Formula  Space group  Case  Functional  Remark  Result
Cs₄ZnSeS₂  #2  -  ML-HSE  -  formation energy from the elements -1.1 eV per atom
ordered GaAs₀.₅P₀.₅(010) surface  #26  -  ML-r²SCAN  -  VBM depth below vacuum 5.2 eV
ScNi₃Sn₂  #12  -  ML-r²SCAN  -  predicted VBM–CBM gap 0.0 eV
C₇H₇BF₃KO  #29  -  ML-HSE  -  predicted VBM–CBM gap 5.0 eV
Fm-3m BaF2(111) on R-3m KLaS2(0001)  -  -  ML-r²SCAN+rVV10 with HSE06 band edges  -  VBM of BaF₂ relative to KLaS₂ -5.0 eV
Y₁₀Zn₂Ga₃Ag₅  #75  -  ML-HSE  -  predicted VBM–CBM gap 0.0 eV
Sr₃In₂SnBi₆  #164  -  ML-r²SCAN+rVV10  -  ħω_p 4.2 eV
RhRu6Ga4Al  Immm  (010) surface  ML-r²SCAN  -  E_vac − EF 4.8 eV
La₂Sr₃Si₄(100) surface  #14  -  ML-BEEF-vdW, on RPBE's structures  -  CO adsorption energy (BEEF-vdW) -1.2 eV
Sc₄Ir₂CoGa  #166  -  ML-r²SCAN  -  formation energy from the elements -0.8 eV per atom
In8Ni3Ru21  Pmmn  Ru migration by the vacancy mechanism, path: the easiest  ML-r²SCAN on a learned potential's paths  -  migration energy 1.9 eV
MgPt₆Rh₅  #71  -  ML-r²SCAN  -  ħω_p 4.4 eV
AlB2-type ytterbium disilicide (11-20) contact on trigonal silicon nitride (10-10)  -  -  ML-r²SCAN+rVV10 with HSE06 band edges  this method failed a lab check  electron Schottky barrier 3.9 eV
In₂O₃-ZnO-HfO₂ glass (30.7 mol% ZnO and 23.4 mol% HfO₂, balance In₂O₃)  -  -  ML-r²SCAN  a learned potential made the glass  low-frequency dielectric constant 17
MgAg₃Te₃₂Ru₈  #44  -  ML-r²SCAN  -  shear modulus 32 GPa
LiSr₃Zr₄(AsO₄)₈  #1  -  ML-HSE  -  predicted VBM–CBM gap 1.5 eV